Within ML-DFT (r2SCAN), a (1 0 0)-oriented monoclinic C$_{14}$H$_8$N$_2$ surface [P2$_1$/c] is found to have an ionization energy of 5.17 eV.

Within ML-r2SCAN+rVV10, AgGdS4 [P4/nbm] is found to have a hole mass of 0.51 m_e.

a (0 1 0)-oriented monoclinic Sn$_4$TeS surface [P2/c] was studied in ML-r2SCAN+rVV10, where its work function equals 4.07 eV.

Within ML-r2SCAN+rVV10, Ca8ZnBi4P2 [P1] is found to have a hole mass of 0.46 m_e.

Within ML-RPBE, the (30$\bar{3}$1) facet of hexagonal La$_7$Y intermetallic [P$\bar{6}$m2] is found to have an adsorption energy of O by RPBE of -3.22 eV.

Within ML-r2SCAN+rVV10, orthorhombic SnIn$_2$S$_4$ (tin indium sulfide) [Pnma] is found to have a mean lattice thermal conductivity with one isotope of each element at 300 K by the Boltzmann equation in r2SCAN of 1.13 W/(m K).

glassy silicon niobium lead oxide (Si$_{0.57}$Nb$_{0.24}$Pb$_{0.19}$O$_{1.93}$) was studied in ML-DFT (r2SCAN) (remark: a learned potential made the glass), where its static dielectric constant equals 9.3.

rhombohedral Y$_{16}$In$_3$GaCu$_4$O$_4$ [R$\bar{3}$m] was studied in ML-DFT (r2SCAN), where its formation energy equals -1.15 eV per atom.

Within ML-r2SCAN with HSE06 band edges, 4H-SiC(000$\bar{1}$) contacted by CoSn$_2$ (remark: this method failed a lab check) is found to have an electron barrier of 1.59 eV.

Within ML-HSE06 + spin-orbit coupling, the interface of AlAs$_{0.5}$Sb$_{0.5}$ with In$_{0.25}$Al$_{0.75}$As, (001) orientation, at the in-plane lattice constant of GaAs (remark: this method failed a lab check) is found to have an electron barrier from the first layer into the second of 0.12 eV.

Within ML-r2SCAN with HSE06 band edges, AlGaN$_2$(000$\bar{1}$) contacted by TaIr (remark: this method failed a lab check) is found to have an electron barrier of 1.67 eV.

Si(001) contacted by ZrPd$_3$ was studied in ML-r2SCAN with HSE06 band edges (remark: this method failed a lab check), where its electron barrier equals 0.52 eV.